Neural-network predictions for materials that may not exist:

When Ir(111) on NaTaO3(001) (orthorhombic perovskite structure) is calculated with ML-r2SCAN+rVV10 with HSE06 band edges, the n-type barrier height is 0.77 eV.

We ran ML-r2SCAN+rVV10 on amorphous Si68Li25B7 oxide (remark: a learned potential made the glass) and found that its formation energy relative to the pure elements is -2.86 eV/atom.

We ran ML-r2SCAN with HSE06 band edges on ZrPd3 on Ge(110) (remark: this method failed a lab check) and found that its n-type barrier height is 0.53 eV.

We ran ML-r2SCAN on SmOs2B2 (space group Fddd) and found that its bulk modulus B0 is 212 GPa.

We ran ML-r2SCAN on Ca2RuH6 (space group Fm-3m) (temp. 300 K) and found that its phonon thermal conductivity of the isotopically pure crystal is 19.8 W/m·K.

We ran ML-r2SCAN+rVV10 on monolayer MoSe2 on Ni(111) and found that its Wad (unrelaxed) is 1.24 J/m².

When VSbF2 (space group C2/m) is calculated with ML-r2SCAN+U+rVV10, the rigidity modulus is 17.5 GPa.

When Zn0.5625Cd0.4375Se/Al0.0625Ga0.9375As0.1875P0.8125 on Al0.1875Ga0.8125P(001) is calculated with ML-HSE06 + spin-orbit coupling (remark: this method failed a lab check), the valence band offset ΔEv (positive if lower in Al0.0625Ga0.9375As0.1875P0.8125) is -0.21 eV.

When a (10-11)-oriented WRh3 surface (space group P6_3/mmc) is calculated with ML-r2SCAN, the surface energy γ is 2.95 J/m².

When V2Ga2Bi2O11 (space group P-1) is calculated with ML-r2SCAN, the average lattice thermal conductivity κL at 300 K without isotope scattering (Boltzmann transport equation, r2SCAN) is 1.64 W/m·K.

When SeC (space group P3221) is calculated with ML-r2SCAN, the clamped-ion permittivity ε∞ computed with the r2SCAN functional is 5.04.

When Hg2Cd3ZnF12 (space group Pmm2) is calculated with ML-r2SCAN+rVV10, the rigidity modulus is 27.4 GPa.

We ran ML-r2SCAN with HSE06 band edges on a substitutional Ti impurity at the vanadium site in Sr2VN3 (space group C2/c) (remark: further charges may be stable) and found that its (0/+1) donor level above the valence band is 0.28 eV.

We ran ML-r2SCAN on NbAsSi (space group Ima2) and found that its bare plasma frequency ωpl is 2.04 eV.

When DyHfMn5Ge9 (space group Cmmm) is calculated with ML-r2SCAN (remark: 4f levels left out), the predicted VBM–CBM gap is 0.00 eV.

We ran ML-r2SCAN+rVV10 with HSE06 band edges on Pt3Sn(111)/baddeleyite-type ZrO2(111) and found that its n-type barrier height is 1.85 eV.